A fitted model's guesses for real and hypothetical materials.

| Compound | Symmetry | System | Functional | Remark | Result |
|---|---|---|---|---|---|
| TaAsO5 | Pnma | neutral O vacancy, O-rich | ML-DFT-r2SCAN | - | formation energy 2.3 eV |
| Ba2CrTe3 | Cmce | - | ML-r2SCAN+rVV10 | without LO-TO splitting | highest zone-center phonon frequency 206 cm-1 |
| InNaRbF5 | P-3 | - | ML-DFT-r2SCAN | - | hole mass 21 m_e |
| interface between a-La0.8Nb0.2O1.7 and single-layer WS2 | - | - | ML-r2SCAN with hybrid band edges | a learned potential made the glass; this method failed a lab check | electron barrier 3.1 eV |
| In6CuCa | Cc | - | ML-DFT-r2SCAN | - | plasma frequency 4.5 eV |
| amorphous Si89B5Mg6 oxynitride with 39% N | - | - | ML-r2SCAN with HSE06's shift | a learned potential made the glass; this method failed a lab check | estimated Tauc gap 5.3 eV |
| Rh10Pt5RuV10 | P4/mmm | (100)-oriented surface | ML-RPBE | - | adsorption energy of H by RPBE -0.6 eV |
| MgAgLaTe3 | P21/m | Br_Te, defect formation energy minimized over growth conditions | ML-r2SCAN+rVV10 with HSE06 band edges | further charges may be stable | formation energy with Fermi level in mid gap 0.7 eV |
| Sn (100)/PtCoO2 (01−12) (delafossite type) | - | - | ML-r2SCAN+rVV10 | this method failed a lab check | work of separation 1.6 J/m² |
| Ba2LaMg7Cu3 | P1 | - | ML-DFT-r2SCAN | - | formation energy -0.1 eV/atom |
| single-layer MoSe2 in contact with TaN (110) | - | - | ML-r2SCAN+rVV10 | - | unrelaxed work of separation 1.4 J/m² |
| 93.8SiO2·3.1Na2O·3.1TiO2 glass | - | - | ML-r2SCAN+rVV10 | a learned potential made the glass | formation energy -3.0 eV/atom |
| WKN2 | I-42d | (001)-oriented surface | ML-r2SCAN+rVV10 | - | work function 2.4 eV |
| melt-quenched amorphous 74PbO·18SiO2·8TiO2 | - | - | ML-r2SCAN+rVV10 | a learned potential made the glass | density 7.2 g/cm³ |
| NiCo3F6 | P-1 | - | ML-r2SCAN+U | without LO-TO splitting | highest zone-center phonon frequency 473 cm-1 |
| Bi4NbPaO11 | Amm2 | - | ML-r2SCANh | without LO-TO splitting | highest zone-center phonon frequency 834 cm-1 |